Within ML-r2SCAN+rVV10, a-B0.51N0.35C0.14 (density 2.154 g/cm³) (remark: a learned potential made the glass) is found to have a Young's modulus E of 198 GPa. Within ML-r2SCAN+rVV10, amorphous Al12Se73La15 (remark: a learned potential made the glass) is found to have a Young's modulus E of 26.1 GPa. a-Mg0.58Zr0.37Bi0.05O1.4 was studied in ML-r2SCAN+rVV10 (remark: a learned potential made the glass), where its Young's modulus E equals 127 GPa. Within ML-r2SCAN+rVV10, amorphous zirconium lanthanum oxynitride (Zr0.66La0.34O0.452N0.918) (remark: a learned potential made the glass) is found to have a Young's modulus E of 111 GPa.